Rough figures, taken from calculations and perturbed at random

When the N(O)–V(O) center in hafnium dioxide in No. 29 is calculated with approximate HSE06 (remark: the host may rearrange around N_O–v_O(+7); N_O–v_O(+7) may not be converged; N_O–v_O(+6) may not be converged; a level of N_O–v_O may be missing), the transition level (7+/6+) above E_v is 1.28 eV.
We ran approximate HSE06 on the Ca(Al)–N(O) center in corundum (aluminium oxide) (remark: Ca_Al–N_O(+5) may not be converged; Ca_Al–N_O(+4) can rearrange into a lower defect; Ca_Al–N_O(+4) may not be converged; the host may rearrange around Ca_Al–N_O(+4)) and found that its transition level (5+/4+) above E_v is -0.15 eV.
We ran approximate HSE06 on Ga on Zn's site next to W on In's site in InGaZnO4 in P2/m (an ordered alloy) (remark: Ga_Zn–W_In(+4) may not be converged) and found that its transition level (4+/3+) above E_v is 2 eV.
When the Sr(La)–Y(La) center in hexagonal lanthanum(III) oxide is calculated with approximate HSE06 (remark: the host may rearrange around Sr_La–Y_La(+1)), the donor level (1+/0) above E_v is 0.25 eV.
We ran approximate HSE06 on C vacancy in C in Fd-3m and found that its acceptor level (0/1−) above E_v is 2.03 eV.
We ran approximate HSE06 on the Re(Mo)–V(Mo) center in molybdenite (molybdenum(IV) sulfide) in No. 194 (remark: Re_Mo–v_Mo(-3) may not be converged; at or just beyond a band edge in HSE06) and found that its triple acceptor level (2−/3−) above E_v is 1.78 eV.
We ran approximate HSE06 on C on N's site next to a vacancy of B in h-BN in P63/mmc (remark: C_N–v_B(+1) can rearrange into a lower defect; C_N–v_B can rearrange into a lower defect) and found that its transition level (1+/1−) above E_v is 2.37 eV.
We ran approximate HSE06 on the Ca(Ga)–Li(Ga) center in wurtzite gallium(III) nitride and found that its triple acceptor level (2−/3−) above E_v is 2.28 eV.
When the Ge(Si)–Hᵢ center in beta-trisilicon tetranitride is calculated with approximate HSE06 (remark: some electrons of Ge_Si–H_i(-3) may be the host's own), the transition level (1−/3−) above E_v is 4.76 eV.
We ran approximate HSE06 on the S(C)–S(C) center in 4H-carborundum and found that its donor level (1+/0) above E_v is 2.59 eV.
We ran approximate HSE06 on the Cl(Te)–Cl(Te) center in zinc blende ZnTe (remark: the host may rearrange around Cl_Te–Cl_Te(0)) and found that its transition level (2+/0) above E_v is 1.31 eV.
When the La(Zr)–Nb(Zr) center in monoclinic zirconium oxide is calculated with approximate HSE06 (remark: the host may rearrange around La_Zr–Nb_Zr(+2)), the double donor level (2+/1+) above E_v is 0.05 eV.